ML-r2SCAN meta-GGA predicts that Y2HfN (20-21) (space group P63/mmc) has a surface formation energy of 1.23 J m-2. ML-RPBE predicts that Y2CuAg3 (100) (space group Cmc21) has an adsorption energy of atomic hydrogen at the GGA-RPBE level of -0.46 eV. ML-r²SCAN+U predicts that K4MgMn2CuO8 (space group P2/m) has an electron effective mass of 6.2 m_0. ML-r2SCAN meta-GGA gives amorphous Sc0.46Ta0.39Hf0.15O1.96 (remark: a learned potential made the glass) a static relative permittivity ε_r of 20.1. ML-r²SCAN+rVV10 gives P4/nmm PbBrF(001) on an I-42d CuInSe2(110) substrate (remark: this method failed a lab check) a work of separation of 0.24 J m-2. ML-r²SCAN+rVV10 predicts that amorphous Sc0.68Ta0.26N0.06 (2.515 g/cm3) (remark: a learned potential made the glass) has an energy of formation ΔE_f of 0.07 eV/atom. ML-r2SCAN meta-GGA predicts that amorphous Al0.65Ta0.22Si0.13O1.78 (remark: a learned potential made the glass) has a predicted bandgap energy with band tails included of 3.91 eV. ML-HSE06 hybrid DFT predicts that a missing nitrogen atom in Zr5H5AgClN3O3 (space group P21212) (remark: further charges may be stable) has a (0/−) CTL above the VBM of 2.65 eV. ML-BEEF-vdW, on RPBE's structures gives Ba5Ge3 (001) (space group I4/mcm) an adsorption energy ΔE_O calculated with the BEEF-vdW functional of -1.96 eV. ML-r2SCAN meta-GGA predicts that CoW on amorphous HfO2 (remark: a learned potential made the glass) has a work of separation W_sep without relaxation of 2.80 J m-2. ML-HSE06 + SOC gives the Al0.125Ga0.875Sb/In0.875Al0.125As0.5625Sb0.4375 interface, strained to AlSb (110) (remark: this method failed a lab check) a hole barrier from Al0.125Ga0.875Sb into In0.875Al0.125As0.5625Sb0.4375 of 0.23 eV. ML-r2SCAN meta-GGA predicts that Na2Ti3As4 (space group R-3m) has a shear modulus of elasticity of 24.9 GPa. ML-r²SCAN+rVV10 predicts that a Ni(001) coating on HfGeO4(001) (remark: this method failed a lab check) has a work of separation of 1.59 J m-2. ML-HSE06 + SOC predicts that In0.3125Al0.1875Ga0.5Sb/GaSb on InAs(001) (remark: this method failed a lab check) has an electron barrier from In0.3125Al0.1875Ga0.5Sb into GaSb of -0.09 eV. ML-r2SCAN meta-GGA predicts that a dilute Si solute in bcc vanadium has a solution energy referenced to the solute's elemental chemical potential of -1.56 eV. an ML model of a dielectric-dependent hybrid + SOC predicts that Sr0.5Pb0.5Zr0.75Ti0.25O3/LaAlO3 on CaHfO3(001) (remark: this method failed a lab check) has a hole barrier from Sr0.5Pb0.5Zr0.75Ti0.25O3 into LaAlO3 of 0.88 eV. ML-r²SCAN+rVV10 with HSE06 band edges predicts that a zinc-on-yttrium antisite in Y2ZnSe4 spinel (in the growth environment that most promotes this defect) (remark: further charges may be stable) has a midgap formation energy of 1.42 eV. ML-r²SCAN+rVV10 with HSE06 band edges gives Pm-3m Ca3SnO(100) on P21/m HfSe3(001) a hole barrier from Ca3SnO into HfSe3 of 1.09 eV. ML-HSE06 + SOC predicts that the In0.375Al0.625N/In0.1875Al0.8125N interface, strained to GaN (10−10) (remark: this method failed a lab check) has an electron barrier from In0.375Al0.625N into In0.1875Al0.8125N of 0.63 eV. ML-r²SCAN+rVV10 predicts that the (100) surface of Mg2Ge2As3P (space group C2) (from the bulk band edges) has an IP of 5.37 eV. ML-r2SCAN meta-GGA predicts that amorphous silicon aluminum zirconium boron oxynitride (Al/(Si+Al+Zr+B) = 0.31, Zr/(Si+Al+Zr+B) = 0.09, B/(Si+Al+Zr+B) = 0.05, N/(N+O) = 0.25) (remark: a learned potential made the glass) has a static relative permittivity ε_r of 7.36. ML-r2SCAN meta-GGA gives the (111) surface of Nb3Ag5 (space group P4/nmm) a vacuum work function of 4.13 eV. ML-r2SCAN meta-GGA gives a neutral missing cadmium atom in Na2SrCd2 (space group I4/mmm) (Cd-rich) a defect formation enthalpy ΔH_f of 0.59 eV. ML-HSE06 + SOC predicts that the Zn0.1875Cd0.8125Se/In0.0625Al0.9375As0.125Sb0.875 interface, strained to ZnS0.3125Te0.6875 (001) (remark: this method failed a lab check) has a hole barrier from Zn0.1875Cd0.8125Se into In0.0625Al0.9375As0.125Sb0.875 of -1.30 eV.